Estimated by a model fitted to DFT

We ran ML-r²SCAN+rVV10 on tetragonal Pd4S(100) covered by tetragonal Zr3Si(110) and found that its W_sep is 4.8 J m⁻².
When orthorhombic PtGeSe(100) covered by cubic LaSe(100) is calculated with ML-r²SCAN+rVV10 (remark: this method failed a lab check: work of separation), the W_sep is 2 J m⁻².